Estimated by a model fitted to DFT

Fm3̄m K₂S(111) on a P4₂/nmc HfO₂(001) substrate was studied in surrogate r2SCAN+rVV10, where its ideal work of separation (W_sep) equals 0.3 J/m^2.
Amm2 BaTiO₃(100) on a Pnma BaH₂(001) substrate was studied in surrogate r2SCAN+rVV10, where its ideal work of separation (W_sep) equals 1.47 J/m^2.